# ML estimates

1. lanthanum tungsten nitride LaWN3 (space group P-1, no. 2): ML-hybrid DFT (HSE06) high-frequency dielectric constant 6.87
2. Ta2Ac2O7F2 (space group C2/m, no. 12): ML-DFT (r2SCAN) high-frequency dielectric constant 3.99
3. manganese titanium oxide Mn2Ti3O8 (space group C2/m, no. 12): ML-hybrid DFT (HSE06) high-frequency dielectric constant 4.74
4. yttrium copper tungsten oxide Y7Cu16WO32 (space group P1, no. 1): ML-hybrid DFT (HSE06) high-frequency dielectric constant 5.83
5. Tl2GeO3 (space group Cmc21, no. 36): ML-DFT (r2SCAN) high-frequency dielectric constant ε∞ (r2SCAN) 4.82
6. Hg3Ti4Mg2S3O22 (space group Amm2, no. 38): ML-hybrid DFT (HSE06) high-frequency dielectric constant 3.71
7. strontium chromium hafnium oxide Sr3Cr2HfO9 (space group C2, no. 5): ML-r2SCAN+U and HSE06 high-frequency dielectric constant 5.27
8. Ba3HfO5 (space group P4/ncc): ML-DFT (r2SCAN) high-frequency dielectric constant ε∞ (r2SCAN) 3.72
9. In4Se3S3 (space group P3m1, no. 156): ML-r2SCAN+rVV10 and PBEsol+U high-frequency dielectric constant 8.3
10. AlMgOSb (space group Pca21, no. 29): ML-r2SCANh high-frequency dielectric constant 7.40
11. molybdenum titanium fluoride MoTi2F9 (space group C2, no. 5): ML-hybrid DFT (HSE06) high-frequency dielectric constant 2.50
12. LiHfOF3 (space group Cmc21): ML-r2SCANh high-frequency dielectric constant 2.59
13. Zn3Al4Sc2Si12P6S3 (space group R3m, no. 160): ML-DFT (r2SCAN) high-frequency dielectric constant 10.2
14. potassium rubidium niobium chloride KRbNb3Cl9 (space group C2/m, no. 12): ML-DFT (r2SCAN) high-frequency dielectric constant 3.95
15. SrKAsO4 (space group P-1, no. 2): ML-DFT (r2SCAN) high-frequency dielectric constant 2.72
16. Tl2Ag2HgZn3As4Se12 (space group C2): ML-DFT (r2SCAN) high-frequency dielectric constant ε∞ (r2SCAN) 8.7